Calculated results with some random noise added

* α-quartz SiO2, single F atom replacing O next to the O monovacancy: approximate HSE06 (remark: F_O–v_O(+3) may not be converged) binding energy with the Fermi level at the valence band's top -0.78 eV
* zinc-blende GaAs (space group F-43m), As substituting for Ga paired with a Cu_Ga substitution: approximate HSE06 fixed-charge binding energy (q = 0) 1.1 eV
* zinc-blende InP, Zn-on-In substitution directly beside one Mg atom in place of a host In atom: approximate HSE06 association energy for Mg_In(-1) + Zn_In(-1) + 2 h⁺ → Mg_In–Zn_In(0) -0.18 eV
* monoclinic Ga2O3, Zr on the Ga sublattice with Hf substituting for Ga as its nearest neighbour: approximate HSE06 binding energy (positive if they attract) (between neutral defects) 0.32 eV
* wurtzite ZnO, S_O-H_i pair: approximate HSE06 binding energy (positive if they attract) (Fermi level at the conduction band's bottom) 0.06 eV
* 4H-SiC, single Si vacancy with Mg substituting for Si as its nearest neighbour: approximate HSE06 (remark: Mg_Si–v_Si(-2) can rearrange into a lower defect; Mg_Si–v_Si can rearrange into a lower defect; v_Si can rearrange into a lower defect) binding energy for Mg_Si(-2) + v_Si(0) → Mg_Si–v_Si(-2) 0.13 eV
* zinc-blende ZnS (space group F-43m), nearest-neighbor pair of aluminum in place of one zinc atom and aluminum replacing a zinc atom: approximate HSE06 binding energy, neutral complex from neutral partners 0.35 eV
* tetragonal SrTiO3, Al at a site normally held by Ti and H at an interstitial site on neighbouring sites: approximate HSE06 (remark: sensitive to the host's soft mode; the perfect host can distort, which the reference lacks) E_B (neutral) 3.59 eV
* α-Al2O3, Ca on Al's site next to La on Al's site: approximate HSE06 neutral binding energy 0.58 eV
* wurtzite AlN, vacancy left by a missing N atom as a nearest neighbour of the Mg_Al substitutional defect: approximate HSE06 binding energy (positive if they attract) (Mg_Al(-1) + v_N(+3) → Mg_Al–v_N(+2)) 1.85 eV
* bixbyite In2O3, magnesium substituting for indium next to a tungsten atom occupying an indium site: approximate HSE06 defect-pair binding energy for Mg_In(-1) + W_In(+3) → Mg_In–W_In(+2) 0.78 eV
* monoclinic ZrO2, complex of the Nb-on-Zr substitution and a single Mg atom replacing Zr at nearest-neighbour separation: approximate HSE06 (remark: the host may rearrange around Mg_Zr–Nb_Zr(+1)) binding energy (positive if they attract) (Mg_Zr(0) + Nb_Zr(+1) → Mg_Zr–Nb_Zr(+1)) -0.06 eV
* polar orthorhombic HfO2, single Al atom replacing Hf immediately neighbouring a single O vacancy: approximate HSE06 binding energy for Al_Hf(-1) + v_O(+2) → Al_Hf–v_O(+1) 0.93 eV
* InGaZnO4 (space group P2/m), nearest-neighbour pair of an extra F atom between lattice sites and an extra F atom between lattice sites, an ordered alloy: approximate HSE06 (remark: F_i can rearrange into a lower defect) binding energy at E_F = the valence band's top 1.49 eV
* MgO (space group Fm-3m), Al_Mg-Li_Mg complex: approximate HSE06 binding energy (positive if they attract) (Fermi level at the valence band's top) -0.02 eV
* cubic BAs, first-neighbour pair formed by Be occupying one B site and substitutional Si on the As site: approximate HSE06 pair binding energy at total charge 0 -0.17 eV
* zinc-blende SiGe, B substituting for Ge and an extra O atom between lattice sites side by side, an ordered alloy: approximate HSE06 binding energy in the neutral charge state 1.01 eV
* A-La2O3, empty La lattice site and one Hf atom in place of a host La atom side by side: approximate HSE06 (remark: the host may rearrange around v_La(-1)) energy gain upon Hf_La(+1) + v_La(-1) → Hf_La–v_La(0) 1.07 eV
* germanium, one P atom in place of a host Ge atom in the first coordination shell of P occupying one Ge site: approximate HSE06 defect-pair binding energy for P_Ge(+1) + P_Ge(+1) + e⁻ → P_Ge–P_Ge(+1) -0.19 eV
* HfZrO4 (space group Pc), Y at a Zr site paired with a H_i interstitial, an ordered alloy: approximate HSE06 pair binding energy for a Fermi level at mid-gap 0.52 eV
* diamond, As_C-Sn_C pair: approximate HSE06 (remark: As_C–Sn_C(0) may not be converged) binding energy for all-neutral constituents -2.15 eV
* rhombohedral LaAlO3, F on O's site next to a vacancy of La: approximate HSE06 binding energy (positive if they attract) (F_O(+1) + v_La(0) → F_O–v_La(+1)) 0 eV
* bulk hexagonal BN, B_N-Be_B pair: approximate HSE06 (remark: B_N–Be_B(+3) may not be converged; B_N(+1) may not be converged) binding energy of the +3 complex 5.6 eV
* wurtzite BeO, 1NN complex of B occupying one Be site with Li occupying one Be site: approximate HSE06 (remark: B_Be–Li_Be(-6) can rearrange into a lower defect; some electrons of B_Be–Li_Be(-6) may be the host's own; B_Be–Li_Be(-6) may not be converged; B_Be(-4) can rearrange into a lower defect; B_Be(-4) may not be converged) complex binding energy, B_Be(-4) + Li_Be(-1) + e⁻ → B_Be–Li_Be(-6) -1.71 eV
* zinc-blende GaP, O on P's site next to Si on Ga's site: approximate HSE06 binding energy (positive if they attract) (O_P(-1) + Si_Ga(+1) → O_P–Si_Ga(0)) 0.73 eV
* diamond cubic Si (space group Fd-3m), single Sn atom replacing Si directly beside one B atom in place of a host Si atom: approximate HSE06 charge-neutral pair binding energy 0.24 eV
* anatase TiO2, complex of yttrium in place of one titanium atom and a H_i interstitial: approximate HSE06 binding energy in the neutral charge state 3.82 eV
* bixbyite Y2O3, O_i defect adjacent to Hf occupying one Y site: approximate HSE06 binding energy (positive if they attract) (Hf_Y(+1) + O_i(+1) → Hf_Y–O_i(+2)) 0.08 eV
* cuprite Cu2O, substitutional Zn on the Cu site in the first coordination shell of the Cl-on-O substitution: approximate HSE06 (remark: the host may rearrange around Cl_O–Zn_Cu(-1); the host may rearrange around Cl_O(-1)) stabilization energy of the pair in Cl_O(-1) + Zn_Cu(0) → Cl_O–Zn_Cu(-1) 1.35 eV